- Ru2P/H-terminated diamond(001) stack: ML-r²SCAN interface energy 1.67 J/m²
- Co2B/Ge(110) stack: ML-r²SCAN interface energy 1.46 J/m²
- MoIr/3C-SiC(001) stack: ML-r²SCAN interface energy 1.86 J/m²
- Pd3Sn/O-terminated diamond(001) stack: ML-r²SCAN interface energy -0.55 J/m²
- Ta2AlC on Si(110), with segregated Ir: ML-r²SCAN interface energy -0.03 J/m²
- VNi2Ga/diamond(001) stack: ML-r²SCAN interface energy 3.75 J/m²
- HfNi2Ga/BAs(110) stack: ML-r²SCAN interface energy 0.93 J/m²
- TiCu2Al/Si(110) stack, with segregated Bi: ML-r²SCAN interface energy 1.12 J/m²
- Hf5Si3/AlP(001) stack: ML-r²SCAN interface energy 0.68 J/m²
- Hf5Ga3/AlSb(110) stack: ML-r²SCAN interface energy 0.68 J/m²
- LaOs2 on GaP(001): ML-r²SCAN interface energy -1.12 J/m²
- Mo3P/Ge(110) stack: ML-r²SCAN interface energy 1.12 J/m²
- NbS/c-BN(001) stack: ML-r²SCAN interface energy 3.35 J/m²
- Ta2Ni on SiGe(110): ML-r²SCAN interface energy 0.51 J/m²
- Ti2N/AlGaAs2(001) stack: ML-r²SCAN interface energy 0.90 J/m²
- HfSi/CdSe(0001) stack: ML-r²SCAN interface energy 0.08 J/m²
- IrSn/diamond(001) stack: ML-r²SCAN interface energy 4.23 J/m²
- WIr3/In2AsP(110) stack: ML-r²SCAN interface energy 1.22 J/m²
- VH2/Si(001) stack: ML-r²SCAN interface energy 1.26 J/m²
- Hf2Ni/In2AsP(110) stack: ML-r²SCAN interface energy -0.33 J/m²
- LaOs2/AlAs(110) stack: ML-r²SCAN interface energy -0.63 J/m²
- AuAl2/c-BN(110) stack: ML-r²SCAN interface energy 3.30 J/m²
- ZrRu2 on GaN(000-1): ML-r²SCAN interface energy 0.51 J/m²
- Nb3Ga/Ge(001) stack: ML-r²SCAN interface energy 0.52 J/m²